Machine-learning estimates for real and hypothetical materials (not calculations):

We ran ML-r2SCAN meta-GGA on Ag6BeS4 (space group P-3m1) and found that its ΔEf is -0.22 eV/atom.
We ran ML-r2SCAN+rVV10 on a learned potential's paths on vacancy-mediated radium self-diffusion in RaSe (space group Fm3̄m) (ion charge: 2, path: the easiest) and found that its migration energy barrier is 1.62 eV.
We ran ML-r2SCAN meta-GGA on glassy 61.3Ta₂O₅·27.4SiO₂·11.3TiO₂ (remark: a learned potential made the glass) and found that its formation energy per atom is -2.88 eV/atom.
When Er₂RhCo (space group P4/mmm) is calculated with ML-r2SCAN meta-GGA (remark: 4f levels left out), the estimated band gap Eg is 0.00 eV.
When Ge₂O₃(TeO₃) (space group Cm) is calculated with ML-r2SCAN meta-GGA (remark: without LO-TO splitting), the ω_max(Γ) is 858 cm^-1.
When the (100) surface of Sc₂Pd₃PtTl₂In₂ (space group Pm) is calculated with ML-r2SCAN meta-GGA, the adsorption energy of CO calculated with the r²SCAN functional is -1.18 eV.
We ran ML-r2SCAN meta-GGA on YAlIn₂Si₃Ru₄ (space group Cmcm) and found that its average linear thermal expansion coefficient at room temperature is 8.4 ppm/K.
When Sr2LaPd2 (space group P1) is calculated with ML-r2SCAN meta-GGA, the plasma energy is 1.77 eV.
We ran ML-r2SCAN meta-GGA on the (0001) surface of Sr3YIrO6 (space group R-3c) and found that its E_surf is 1.48 J m-2.
We ran ML-DD-r2SCANH with spin-orbit coupling on AgInHfTe₃ (space group P2₁/m) and found that its estimated band gap Eg is 0.54 eV.
When delafossite CuCrO₂ (11̄02) with a rock-salt KF (100) overlayer, lattice match 2 is calculated with ML-r2SCAN+rVV10 (remark: this method failed a lab check), the separation work is 0.68 J m-2.
We ran ML-r2SCAN+rVV10 with HSE06 band edges on the WSSe monolayer (Se side down)/Sn (101) interface (remark: this method failed a lab check) and found that its n-SBH is 1.10 eV.
We ran ML-r2SCAN meta-GGA on the (101) surface of Ba₄Ca₃Cu₅Ag₁₀ (space group C2/m) and found that its vacuum work function is 2.84 eV.
We ran ML-r2SCAN meta-GGA on the interface between crystalline PtW and a-HfO₂, interfacial oxygen 2 nm⁻² (remark: a learned potential made the glass; this method failed a lab check) and found that its eWF is 4.64 eV.
When CoGa on Ga2AsP(110) is calculated with ML-r2SCAN meta-GGA, the interfacial energy is 0.97 J m-2.
When a neutral N vacancy in C4H8N4 (space group P21/c) (N-rich) is calculated with ML-r2SCAN+rVV10, the formation enthalpy is 1.73 eV.